Estimates from a network trained on simulations for known or invented materials (not first-principles results):

We ran ML-r2SCAN on YGaO3 [P21/m, monoclinic] (at a temperature of 300 K) and found that its isotopically pure lattice thermal conductivity is 13 W/(m K).
When CuAu2PSe4 [P1, triclinic] (at a temperature of 300 K) is calculated with ML-r2SCAN, the isotopically pure lattice thermal conductivity is 0.7 W/(m K).
We ran ML-r2SCAN on Sr2CaMg2O5 [R-3m, rhombohedral] (at a temperature of 300 K) and found that its isotopically pure lattice thermal conductivity is 7 W/(m K).
When Mg4Cd2SiHg2Se10 [P-4m2, tetragonal] (at a temperature of 300 K) is calculated with ML-r2SCAN+rVV10, the isotopically pure lattice thermal conductivity is 1.2 W/(m K).
When Tm3NdO6 [Pm, monoclinic] is calculated with ML-r2SCAN, the mean lattice thermal conductivity with one isotope of each element at 300 K by the Boltzmann equation in r2SCAN is 4 W/(m K).
We ran ML-r2SCAN+rVV10 on BaCa3ZnCd3Se8 [C2/c, monoclinic] and found that its mean lattice thermal conductivity with one isotope of each element at 300 K by the Boltzmann equation in r2SCAN is 0.8 W/(m K).
We ran ML-r2SCAN on BiSbTe3 [C2/m, monoclinic] (at a temperature of 300 K) and found that its isotopically pure lattice thermal conductivity is 1.0 W/(m K).
We ran ML-r2SCAN on Bi3OS2I3 [P31m, trigonal] and found that its mean lattice thermal conductivity with one isotope of each element at 300 K by the Boltzmann equation in r2SCAN is 1.4 W/(m K).
When Tl4O2(CO2) [P-3m1, trigonal] (temperature: 300) is calculated with ML-r2SCAN, the mean lattice thermal conductivity with one isotope of each element at 300 K by the Boltzmann equation in r2SCAN is 0.7 W/(m K).
We ran ML-r2SCAN+U on K7NaNb4Os4O24 [Fm-3m, cubic] (at a temperature of 300 K) and found that its isotopically pure lattice thermal conductivity is 9 W/(m K).
When Cs2TlGaSb2 [P-1, triclinic] (temperature: 300) is calculated with ML-r2SCAN+rVV10, the mean lattice thermal conductivity with one isotope of each element at 300 K by the Boltzmann equation in r2SCAN is 0.4 W/(m K).
When C8H11N4NaO8 [P-1] (at 300 K) is calculated with ML-r2SCAN, the isotopically pure lattice thermal conductivity is 1.4 W/(m K).
We ran ML-r2SCAN on SrRhF4 [I4/mcm, tetragonal] (at a temperature of 300 K) and found that its isotopically pure lattice thermal conductivity is 4 W/(m K).
We ran ML-r2SCAN+rVV10 on CdCu3SnTe3I3 [C2/c, monoclinic] (temperature: 300) and found that its mean lattice thermal conductivity with one isotope of each element at 300 K by the Boltzmann equation in r2SCAN is 1.1 W/(m K).
When MgMnSnSe2O5 [P1, triclinic] (at a temperature of 300 K) is calculated with ML-r2SCAN, the isotopically pure lattice thermal conductivity is 4 W/(m K).
We ran ML-r2SCAN+U on BaWF6 [P-1, triclinic] (at a temperature of 300 K) and found that its isotopically pure lattice thermal conductivity is 1.6 W/(m K).